Surrogate-model predictions

Q: What does ML-predicted r2SCAN+rVV10 give for VP(10-10) [P63/mmc]/SrO2(001) [I4/mmm] (remark: this method failed a lab check: work of separation)?
A: The work of separation is 0.72 J/m².

Q: What does ML-predicted r2SCAN+rVV10 give for P-3m1 MgBr2(0001) on I4mm Pb2ZrTiO6(100) [perovskite (110)]?
A: The work of separation is 0.28 J/m².

Task: estimate the ML-predicted r2SCAN+rVV10 result for LuS(100) [Fm-3m]/Nb3Si(100) [P42/n].
Answer: work of separation 2.53 J/m²

Task: estimate the ML-predicted r2SCAN+rVV10 result for GeTe(11-20) [R3m]/RbDyO2(10-14) [R-3m].
Answer: work of separation 0.49 J/m²

Task: estimate the ML-predicted r2SCAN+rVV10 result for Zr2Ni(101) [I4/mcm]/Cu(111) [Fm-3m].
Answer: work of separation 3.3 J/m²

Task: estimate the ML-predicted r2SCAN+rVV10 result for Fm-3m Au(111) on Im-3m Ra(110).
Answer: work of separation 2.06 J/m²

Task: estimate the ML-predicted r2SCAN+rVV10 result for Fm-3m Pd(110) on C2/m Zn2V2O7(021) (remark: this method failed a lab check: work of separation).
Answer: work of separation 1.23 J/m²

Task: estimate the ML-predicted r2SCAN+rVV10 result for NbSb2(20-1) [C2/m]/TaRu(101) [P4/mmm].
Answer: work of separation 3.16 J/m²